# Values estimated by a neural network for possibly hypothetical materials

* Ru2MnSi [Fm-3m]: ML-DFT (r2SCAN) plasma frequency 3.49 eV
* CaFePd4 [Pmma]: ML-DFT (r2SCAN) plasma frequency 3.58 eV
* intermetallic HfZrV4 [F-43m]: ML-DFT (r2SCAN) plasma frequency 2.88 eV
* PdPt2Zn4 [R-3m]: ML-DFT (r2SCAN) plasma frequency 6.33 eV
* intermetallic FePt9Ga2 [P4/mmm]: ML-DFT (r2SCAN) plasma frequency 3.68 eV
* Ti3Mo3Ir2 [Pmm2]: ML-DFT (r2SCAN) plasma frequency 3.98 eV
* intermetallic Sc8PtSn2 [C2/m]: ML-DFT (r2SCAN) plasma frequency 1.48 eV
* intermetallic LaAuTl2 [Cmcm]: ML-r²SCAN+rVV10 plasma frequency 3.63 eV
* lanthanum copper germanide (La2CuGe) [Amm2]: ML-DFT (r2SCAN) plasma frequency 2.13 eV
* cobalt tantalum nitride (Co3TaN4) [I-42m]: ML-DFT (r2SCAN) plasma frequency 1.46 eV
* intermetallic OsRu2 [Cmm2]: ML-DFT (r2SCAN) plasma frequency 7.06 eV
* La3Hf2Th2InGa8 [Cm]: ML-DFT (r2SCAN) plasma frequency 2.38 eV
* Ti8SbGa2 [C2/m]: ML-DFT (r2SCAN) plasma frequency 1.35 eV
* intermetallic La6InSn [P-3m1]: ML-DFT (r2SCAN) plasma frequency 2.96 eV
* barium gold silicide (BaAu2Si2) [P4/nmm]: ML-DFT (r2SCAN) plasma frequency 4.86 eV
* CuB4Zn [P-1]: ML-DFT (r2SCAN) plasma frequency 4.34 eV
* lithium neodymium germanide (Li4Nd3Ge4) [Immm]: ML-DFT (r2SCAN) plasma frequency 2.62 eV
* Nb2Ga2Ge [P31]: ML-DFT (r2SCAN) plasma frequency 2.19 eV
* intermetallic Y2AgAu3Zn4 [P-4m2]: ML-DFT (r2SCAN) plasma frequency 5.48 eV
* La3Al2Ni3Os3Au16 [Fmm2]: ML-DFT (r2SCAN) plasma frequency 2.84 eV
* ScTiPd6 [P4/mmm]: ML-DFT (r2SCAN) plasma frequency 3.63 eV
* intermetallic Hf2Co3Ir [Cmcm]: ML-DFT (r2SCAN) plasma frequency 2.51 eV
* intermetallic Mg2RhAl3 [P6_3/mmc]: ML-DFT (r2SCAN) plasma frequency 4.65 eV
* intermetallic Nb2CuAl5 [P4/mmm]: ML-DFT (r2SCAN) plasma frequency 3.08 eV
* Ir3Ga2B [Pmm2]: ML-DFT (r2SCAN) plasma frequency 5.29 eV
* intermetallic Sc3Pd8Pt [R3m]: ML-DFT (r2SCAN) plasma frequency 3.31 eV
* Mg5Sc4Nb6Cu2Ni2 [P1]: ML-DFT (r2SCAN) plasma frequency 2.22 eV
* molybdenum gallium germanide (Mo3Ga4Ge2) [C2]: ML-DFT (r2SCAN) plasma frequency 2.61 eV
* Ni2Ti [P4/mmm]: ML-DFT (r2SCAN) plasma frequency 4.16 eV
* antiperovskite La3SnC: ML-r²SCAN+rVV10 plasma frequency 3.17 eV
* intermetallic Ti2W [C2/m]: ML-DFT (r2SCAN) plasma frequency 3.64 eV
* intermetallic U2Co2Al [Immm]: ML-DFT (r2SCAN) plasma frequency 2.61 eV